Surrogate-model predictions

Compound  Functional  Remark  Work of separation [J/m²]
TiS2(0001) deposited on CdSnAs2(110)  ML-estimated r2SCAN+rVV10  -  0.3
NbRh3(110) deposited on CoGe2(111)  ML-estimated r2SCAN+rVV10  -  3.9
AlF3(10-14) deposited on Na2Se(110)  ML-estimated r2SCAN+rVV10  -  1
LaPd3(100) deposited on Mn5Ge3(10-10)  ML-estimated r2SCAN+rVV10  -  3.1
LaSn3(100) deposited on AlF3(10-14)  ML-estimated r2SCAN+rVV10  this method failed a lab check: work of separation  0.9
LaPd3(111) deposited on Ni3N(0001)  ML-estimated r2SCAN+rVV10  -  3.3
Nb4N5(100) deposited on Ca4P2O(001)  ML-estimated r2SCAN+rVV10  this method failed a lab check: work of separation  1.3
NbIr3(110) deposited on LuPd(100)  ML-estimated r2SCAN+rVV10  -  4.9
Pm-3m LaCd(111) on Fm-3m PaAs(100)  ML-estimated r2SCAN+rVV10  -  1.5
P-3m1 CaMg2Bi2(0001) on Pnma GdGaO3(110)  ML-estimated r2SCAN+rVV10  -  1.3
cubic HfO2(111) deposited on GaF3(01-12)  ML-estimated r2SCAN+rVV10  -  0.8
I4/mcm Zr2Si(001) on P4/mmm CoPt(001)  ML-estimated r2SCAN+rVV10  -  4.4
Nb(110) deposited on K2PtCl4(001)  ML-estimated r2SCAN+rVV10  this method failed a lab check: work of separation  0.2
PdTe2(0001) deposited on InSe(0001) (P63/mmc)  ML-estimated r2SCAN+rVV10  this method failed a lab check: work of separation  0.3
PtCoO2(0001) deposited on V3Ge(100)  ML-estimated r2SCAN+rVV10  -  6.1
NbTe4(100) deposited on ZrN(100)  ML-estimated r2SCAN+rVV10  -  1.1
PdCu3(110) deposited on ScAlO3(001)  ML-estimated r2SCAN+rVV10  this method failed a lab check: work of separation  1.6
B-terminated aluminium diboride-structured YB2(0001)/Ag(111) interface  ML-estimated r2SCAN+rVV10  this method has passed no lab check, and failed one on pairs that react  3
Ag(111) deposited on Mo3B2(201)  ML-estimated r2SCAN+rVV10  -  2.6
Mg(0001) deposited on Sr(10-10)  ML-estimated r2SCAN+rVV10  -  1
MoP(10-11) deposited on NbRuSb(110)  ML-estimated r2SCAN+rVV10  this method failed a lab check: work of separation  3.2
Mo2N(001) deposited on VP(10-10)  ML-estimated r2SCAN+rVV10  -  3
P4/mmm MnIr(110) on F-43m GaAs(111)A  ML-estimated r2SCAN+rVV10  this method failed a lab check: work of separation  2.3
NbPd3(001) deposited on BaWO4(001)  ML-estimated r2SCAN+rVV10  this method failed a lab check: work of separation  1.9